Estimated by a model fitted to DFT

Calculations on β-Co(111) deposited on Zr2Se(010) with ML-r2SCAN+rVV10 yield a work of interfacial separation of 3.6 J/m^2.
Calculations on Pmmn Cu3Ge(100) on Cmcm CaAg(010) with ML-r2SCAN+rVV10 yield a work of interfacial separation of 1.8 J/m^2.
With ML-r2SCAN+rVV10, we obtain for BaMoO3(100) deposited on Pr2O2S(01-11) (remark: this method failed a lab check: work of separation) a work of interfacial separation of 1.6 J/m^2.
Calculations on PtSn(10-11) deposited on InTe(111) with ML-r2SCAN+rVV10 yield a work of interfacial separation of 1.8 J/m^2.
Calculations on Fm-3m Ag(100) on Pm-3m CsPbBr3(100) with ML-r2SCAN+rVV10 (remark: this method failed a lab check: work of separation) yield a work of interfacial separation of 0.6 J/m^2.
Calculations on YIr2(110) deposited on tetragonal PbTiO3(100) with ML-r2SCAN+rVV10 (remark: this method failed a lab check: work of separation) yield a work of interfacial separation of 2.2 J/m^2.
With ML-r2SCAN+rVV10, we obtain for Be(0001) on top of Si-ended Mo5Si3(110) (remark: this method has passed no lab check, and failed one on pairs that react) a work of separation (WoS) of 2.3 J/m^2.
With ML-r2SCAN+rVV10, we obtain for Sr(10-11) deposited on AlB2(0001) a work of interfacial separation of 2.5 J/m^2.
Calculations on V(110) deposited on Sr3As4(010) with ML-r2SCAN+rVV10 (remark: this method failed a lab check: work of separation) yield a work of interfacial separation of 2.8 J/m^2.
With ML-r2SCAN+rVV10, we obtain for AlF3(01-12) deposited on SiO2(001) (I-42d) a work of interfacial separation of 2.7 J/m^2.
Calculations on Pt(111) on top of Sc-ended ScB2(11−21) with ML-r2SCAN+rVV10 (remark: this method has passed no lab check, and failed one on pairs that react) yield a work of separation (WoS) of 4.1 J/m^2.
Calculations on Te(10-10) deposited on ZnSnO3(11-20) with ML-r2SCAN+rVV10 yield a work of interfacial separation of 0.5 J/m^2.
Calculations on Ti5Si4(001) deposited on TiAlN2(110) [rock salt (100)] with ML-r2SCAN+rVV10 yield a work of interfacial separation of 2.5 J/m^2.
Calculations on Zr3Si(100) deposited on Nb3Sn(100) with ML-r2SCAN+rVV10 yield a work of interfacial separation of 4.1 J/m^2.
With ML-r2SCAN+rVV10, we obtain for orthorhombic perovskite BaTiO3(010) deposited on SrMoO4(001) a work of interfacial separation of 0.9 J/m^2.
With ML-r2SCAN+rVV10, we obtain for Ti5Se4(100) deposited on cubic GaN(110) (remark: this method failed a lab check: work of separation) a work of interfacial separation of 0.7 J/m^2.
Calculations on P6/mmm YCu5(10-10) on Pnma NiSi(111) with ML-r2SCAN+rVV10 yield a work of interfacial separation of 3.3 J/m^2.
With ML-r2SCAN+rVV10, we obtain for ScS(100) deposited on Ba2ZrO4(001) (remark: this method failed a lab check: work of separation) a work of interfacial separation of 0.6 J/m^2.
Calculations on P4/mbm Hf3Si2(100) on Cmcm TaB(111) with ML-r2SCAN+rVV10 yield a work of interfacial separation of 3.9 J/m^2.
With ML-r2SCAN+rVV10, we obtain for In(101) deposited on PbBrF(001) (remark: this method failed a lab check: work of separation) a work of interfacial separation of 0.2 J/m^2.
Calculations on Ag2GeS3(110) deposited on RbCl(100) with ML-r2SCAN+rVV10 yield a work of interfacial separation of 0.3 J/m^2.
Calculations on Ti8C5(0001) deposited on V3B2(110) with ML-r2SCAN+rVV10 yield a work of interfacial separation of 5.5 J/m^2.
With ML-r2SCAN+rVV10, we obtain for Zn(0001) on top of La2SiO5(100) (remark: this method failed a lab check: a work of adhesion's change between two substrates) a work of separation (WoS) of 0.8 J/m^2.
Calculations on BaMgF4(010) deposited on SiO2(100) (I-42d) with ML-r2SCAN+rVV10 yield a work of interfacial separation of 1.4 J/m^2.
Calculations on β-Co(100) deposited on Pd3Te2(010) with ML-r2SCAN+rVV10 yield a work of interfacial separation of 2.7 J/m^2.
With ML-r2SCAN+rVV10, we obtain for V3Sn(111) deposited on Ag(100) a work of interfacial separation of 2.4 J/m^2.
With ML-r2SCAN+rVV10, we obtain for Pm-3m Ti3AlN(100) on Pm-3m Fe4N(100) a work of interfacial separation of 4.2 J/m^2.
With ML-r2SCAN+rVV10, we obtain for ZrNi3(10-10) deposited on Cr2AlC(0001) a work of interfacial separation of 5 J/m^2.
With ML-r2SCAN+rVV10, we obtain for R32 Ni3S2(01-12) on Fd-3m LaRh2(100) a work of interfacial separation of 3 J/m^2.
Calculations on LaH2(110) deposited on HgIn(10-14) with ML-r2SCAN+rVV10 yield a work of interfacial separation of 1.5 J/m^2.
Calculations on Cmcm YGe3(010) on Pbcn FeAl3Si2(001) with ML-r2SCAN+rVV10 yield a work of interfacial separation of 2.5 J/m^2.
With ML-r2SCAN+rVV10, we obtain for SrHg(100) deposited on ThRh3(100) a work of interfacial separation of 3.4 J/m^2.